Neural-network predictions for possibly hypothetical materials:

Task: estimate the ML-r2SCAN+rVV10 result for delafossite PtCoO₂(0001) grown on hexagonal tantalum disulfide (0001) (remark: this method failed a lab check).
Answer: interface separation energy 3.10 J m-2

Task: estimate the ML-r2SCAN+rVV10 result for cubic scandium monoselenide (100) grown on rhombohedral cuprous ferrite (01-12) (remark: this method failed a lab check).
Answer: interface separation energy 1.58 J m-2

Q: What does ML-r2SCAN+rVV10 give for delafossite cuprous chromite (01-12) grown on 2H-AgAlO₂(10-10) (remark: this method failed a lab check)?
A: The interface separation energy is 1.06 J m-2.

Q: What does ML-r2SCAN+rVV10 give for β-Mo₂N(001) grown on cubic hafnium oxide (111) (remark: this method failed a lab check)?
A: The interface separation energy is 1.84 J m-2.

Q: What does ML-r2SCAN+rVV10 give for Cm InGa3N4(010) [wurtzite (11-20)] on Pm-3m RbAu(100) (remark: this method failed a lab check)?
A: The interface separation energy is 0.97 J m-2.

Q: What does ML-r2SCAN+rVV10 give for hexagonal nickel antimonide (10-10) grown on body-centered tetragonal indium(001) (remark: this method failed a lab check)?
A: The interface separation energy is 1.17 J m-2.

Task: estimate the ML-r2SCAN+rVV10 result for R-3m Sb(0001) on R3m BaTiO3(11-20) (remark: this method failed a lab check).
Answer: interface separation energy 0.34 J m-2

Task: estimate the ML-r2SCAN+rVV10 result for monoclinic niobium pentoxide (100) grown on cubic barium stannate (110), coincidence cell 4 (remark: this method failed a lab check).
Answer: interface separation energy 1.49 J m-2

Task: estimate the ML-r2SCAN+rVV10 result for trigonal tellurium(10-10) grown on cubic Ca₃BiN(110) (remark: this method failed a lab check).
Answer: interface separation energy 1.00 J m-2

Task: estimate the ML-r2SCAN+rVV10 result for Pnnm FeP2(101) on P4/nmm BiOF(001) (remark: this method failed a lab check).
Answer: interface separation energy 0.70 J m-2

Q: What does ML-r2SCAN+rVV10 give for monoclinic Mg₃P₂O₈(011) grown on trigonal titanium ditelluride (0001) (remark: this method failed a lab check)?
A: The interface separation energy is 0.20 J m-2.

Task: estimate the ML-r2SCAN+rVV10 result for Cmme Pb2OClF(010) on Fm-3m Cu(100), fit 4 (remark: this method failed a lab check).
Answer: interface separation energy 0.77 J m-2

Task: estimate the ML-r2SCAN+rVV10 result for trigonal selenium(10-10) grown on CaAu₅(10-10) [P6/mmm] (remark: this method failed a lab check).
Answer: interface separation energy 1.36 J m-2

Task: estimate the ML-r2SCAN+rVV10 result for hexagonal carbon(0001) grown on cubic Mo₃Ge(100) (remark: this method failed a lab check).
Answer: interface separation energy 0.86 J m-2

Q: What does ML-r2SCAN+rVV10 give for hexagonal Ti₃Se₄(10-10) grown on cubic platinum diphosphide (110) (remark: this method failed a lab check)?
A: The interface separation energy is 1.61 J m-2.

Q: What does ML-r2SCAN+rVV10 give for trigonal titanium diselenide (0001) grown on hexagonal molybdenum ditelluride (0001) (remark: this method failed a lab check)?
A: The interface separation energy is 0.34 J m-2.

Task: estimate the ML-r2SCAN+rVV10 result for Pnma AlO2H(100) on Fm-3m BaS(100), fit 2 (remark: this method failed a lab check).
Answer: interface separation energy 0.47 J m-2

Task: estimate the ML-r2SCAN+rVV10 result for trigonal Ti₆O(10-10) grown on C49 zirconium disilicide (021) (remark: this method failed a lab check).
Answer: interface separation energy 3.77 J m-2

Task: estimate the ML-r2SCAN+rVV10 result for bcc lithium(110) grown on 4H silicon carbide (10-10) (remark: this method failed a lab check).
Answer: interface separation energy 2.55 J m-2

Q: What does ML-r2SCAN+rVV10 give for tetragonal silver gallium selenide (101) grown on bcc tungsten(110) (remark: this method failed a lab check)?
A: The interface separation energy is 2.44 J m-2.

Q: What does ML-r2SCAN+rVV10 give for hexagonal titanium diboride (10-12) grown on 4H silicon carbide (10-10), coincidence cell 3 (remark: this method failed a lab check)?
A: The interface separation energy is 3.96 J m-2.

Q: What does ML-r2SCAN+rVV10 give for orthorhombic AlInN₂(010) [wurtzite (10-10)] grown on cubic yttrium oxide (110) (remark: this method failed a lab check)?
A: The interface separation energy is 1.63 J m-2.

Q: What does ML-r2SCAN+rVV10 give for cubic potassium chloride (100) grown on cubic potassium hexachloropalladate(IV) (111) (remark: this method failed a lab check)?
A: The interface separation energy is 0.23 J m-2.

Q: What does ML-r2SCAN+rVV10 give for hexagonal ruthenium(10-10) grown on cubic lead selenide (110) (remark: this method failed a lab check)?
A: The interface separation energy is 2.24 J m-2.

Q: What does ML-r2SCAN+rVV10 give for fcc platinum(110) grown on rhombohedral lanthanum aluminate (0001) (remark: this method failed a lab check)?
A: The interface separation energy is 1.49 J m-2.

Task: estimate the ML-r2SCAN+rVV10 result for trigonal praseodymium(III) oxide (0001) grown on PbFCl-type lanthanum fluorosulfide (001) (remark: this method failed a lab check).
Answer: interface separation energy 1.03 J m-2

Q: What does ML-r2SCAN+rVV10 give for cubic sodium selenide (111) grown on cubic zinc selenide (110) (remark: this method failed a lab check)?
A: The interface separation energy is 0.27 J m-2.

Task: estimate the ML-r2SCAN+rVV10 result for cubic ZrRu(110) grown on hexagonal magnesium(0001) (remark: this method failed a lab check).
Answer: interface separation energy 2.54 J m-2

Task: estimate the ML-r2SCAN+rVV10 result for cubic SnF₃(111) grown on hexagonal gallium(II) sulfide (0001) (remark: this method failed a lab check).
Answer: interface separation energy 0.14 J m-2

Q: What does ML-r2SCAN+rVV10 give for tetragonal zirconium dihydride (101) grown on hexagonal molybdenum ditelluride (0001), coincidence cell 2 (remark: this method failed a lab check)?
A: The interface separation energy is 0.63 J m-2.

Q: What does ML-r2SCAN+rVV10 give for rhombohedral NaHoS₂(0001) grown on 6H silicon carbide (10-10), coincidence cell 3 (remark: this method failed a lab check)?
A: The interface separation energy is 0.76 J m-2.

Q: What does ML-r2SCAN+rVV10 give for R-3c AlF3(10-11) on P2/c MgWO4(010) (remark: this method failed a lab check)?
A: The interface separation energy is 0.93 J m-2.